These calculated values have been blurred a little, so none is exact.

Density functional theory with approximate HSE06 puts the transition level (6+/4+) above Ev for C_O in baddeleyite-type hafnium(IV) oxide (remark: the host may rearrange around C_O(+6); C_O(+6) may not be converged) at 1.9 eV.
The entry for the Sr_Zr–La_Zr complex in m-zirconium(IV) oxide (remark: the host may rearrange around La_Zr–Sr_Zr(-1)) records the approximate r2SCAN transition level (−/3−) above Ev as about 1.29 eV.
Here the transition level (8+/6+) above Ev for the V_O–C_O complex in c-diindium trioxide (remark: C_O–v_O(+8) may not be converged; C_O–v_O(+6) may not be converged; the host may rearrange around C_O–v_O(+8)) is given by approximate r2SCAN as about 0.26 eV.
If you need the double donor level (2+/+) above Ev for the V_O–Sc_Zr complex in monoclinic zirconium(IV) oxide (P21/c, monoclinic), approximate r2SCAN gives about -0.27 eV.
In this work, the transition level (+/−) above Ev for Sn on In's site next to a vacancy of In in InGaZnO4 (P2/m, an ordered alloy) (remark: the host may rearrange around Sn_In–v_In(+1)) at the approximate HSE06 level is about 1.4 eV.
Based on approximate r2SCAN, the double donor level (2+/+) above Ev for the V_Be–B_Be complex in wurtzite beryllium monoxide is estimated at -0.51 eV.
Property: acceptor level (0/−) above Ev; system: the V_Al–Hf_Al complex in corundum (aluminum(III) oxide); approximate r2SCAN value: 0.8 eV.
The entry for the Ti_Hf–Al_Hf complex in orthorhombic HfO2 (hafnium(IV) oxide) (Pca21, orthorhombic) records the approximate r2SCAN acceptor level (0/−) above Ev as about -0.02 eV.
For the double acceptor level (−/2−) above Ev for the V_Al–Cl_O complex in alpha-aluminum(III) oxide (remark: Cl_O–v_Al can rearrange into a lower defect), the approximate PBE0 value is 1.72 eV.
